# Surrogate-model predictions for known or invented materials (not simulated directly)

ML-r²SCAN with HSE06 band edges run on β-Ga2O3(001) covered by Ta (remark: this method failed a lab check) finished: Schottky barrier Φn = 0.01 eV
ML-r2SCAN run on Sn3Pd5 (Pbam) finished: estimated electronic band gap = 0.00 eV
an ML model of a dielectric-dependent hybrid + SOC run on SrTi0.75Hf0.25O3/Sr0.5Ba0.5TiO3 heterojunction, strained to SrTiO3 (001) (remark: this method failed a lab check) finished: valence band lineup (SrHf0.25Ti0.75O3 measured from Ba0.5Sr0.5TiO3) = -0.33 eV
ML-r2SCAN run on amorphous Fe69Y14W17 (remark: a learned potential made the glass) finished: mass density (ρ) = 9.01 g/cm3
ML-r²SCAN+rVV10 run on Fm-3m Ar(100) on R-3m GeSb2Te4(0001) (remark: this method failed a lab check) finished: work of separation per unit area = 0.12 J m-2
ML-HSE06 run on Rh2Mg3H12 (Pn-3) finished: estimated electronic band gap = 3.81 eV
ML-r2SCAN run on ordered Mg0.75Zn0.25Te (P-3m1) finished: estimated electronic band gap = 1.07 eV
ML-r2SCAN run on Ru2MnScC (P4/mmm), (001) facet finished: work function Φ = 3.64 eV
ML-HSE06 run on ZrTi2Se6 (P-31m) finished: estimated electronic band gap = 0.39 eV
ML-r²SCAN+rVV10 run on PbUMgNa2S6 (C2/m), temperature: 300 finished: isotopically pure average lattice thermal conductivity at 300 K (r2SCAN, BTE) = 1.40 W/(m K)
ML-r2SCAN run on CuLuSe2 (Pnma), (210) facet finished: E_vac − E_VBM = 5.14 eV
ML-r2SCAN run on ZnO(000-1) covered by TiSb finished: interfacial energy γ = -2.40 J m-2
ML-r²SCAN+U run on NiMn3O13As3 (P-1) finished: electron effective mass = 1.60 m_e
ML-r²SCAN+rVV10 with HSE06 band edges run on P21/m Zn3Mo2O9(001) on P63/mmc WSe2(0001) finished: valence band lineup (Zn3Mo2O9 measured from WSe2) = -2.06 eV
ML-r2SCAN run on SiAs2 (Pa-3), neutral As vacancy, μ_As at the As-rich limit finished: formation energy = 1.47 eV
ML-r2SCAN run on a-HfSiO4/CoHf interface (remark: a learned potential made the glass) finished: unrelaxed work of separation = 2.44 J m-2
ML-r²SCAN+rVV10 run on Bi3Ag3Te5Cl4 (P6_3) finished: shear modulus μ = 10.5 GPa
ML-HSEsol run on Nb3RbTe6 (P-1) finished: estimated electronic band gap = 0.06 eV
ML-r2SCAN run on K2Li2PdO4 (P1) finished: static dielectric constant = 9.6
ML-r²SCAN+rVV10 run on AgMg(110) in contact with HfGeO4(001) (remark: this method failed a lab check) finished: interface separation energy = 1.23 J m-2
ML-r²SCAN+rVV10 with HSE06 band edges run on Pd(111) on TiO2(001) (anatase structure) finished: Schottky barrier Φn = 0.67 eV
ML-r²SCAN+rVV10 run on CsCeAgSe3 (P21/m) finished: heat of formation = -1.42 eV/atom
ML-r²SCAN+rVV10 run on amorphous Ta2O5-SiO2-Ga2O3 (molar ratio 54.8:41.3:4) (remark: a learned potential made the glass) finished: formation energy relative to the pure elements = -2.96 eV/atom
ML-HSE06 + SOC run on In0.0625Al0.5625Ga0.375N/Al0.25Ga0.75N on GaN(10−10) (remark: this method failed a lab check) finished: valence band lineup (In0.0625Al0.5625Ga0.375N measured from Al0.25Ga0.75N) = -0.15 eV
ML-HSE06 run on Ge3N4 (Fd-3m), substitutional Si impurity at the N site (remark: further charges may be stable) finished: (0/-1) acceptor level above the valence band = 2.63 eV
an ML model of a dielectric-dependent hybrid + SOC run on K0.5Na0.5Ta0.5Sb0.5O3/CaSnO3 heterojunction, strained to SrHf0.5Sn0.5O3 (001) (remark: this method failed a lab check) finished: valence band lineup (K0.5Na0.5Ta0.5Sb0.5O3 measured from CaSnO3) = 0.29 eV
ML-r2SCAN run on HgCd2Te3 (P3m1), neutral Cd vacancy, Cd-rich finished: formation energy = 2.31 eV
ML-r2SCAN run on NiTi7 (C2/m), (11-1) facet finished: work function Φ = 3.56 eV
ML-r2SCAN run on Pd2Ag9Co2Mn6Mg6 (Amm2) finished: plasma frequency = 4.22 eV
ML-r2SCAN run on Sr2Ca2AsPO (P21/m), temperature: 300 finished: isotopically pure average lattice thermal conductivity at 300 K (r2SCAN, BTE) = 2.64 W/(m K)
ML-HSE06 + SOC run on In0.375Ga0.625P0.375Sb0.625/GaSb on In0.75Al0.25As(001) (remark: this method failed a lab check) finished: conduction band lineup (GaSb measured from In0.375Ga0.625P0.375Sb0.625) = 0.36 eV
ML-r²SCAN with HSE06 band edges run on RbBS3 (P21/c), Se on S's site (remark: further charges may be stable) finished: (+1/0) donor level above the valence band = 0.25 eV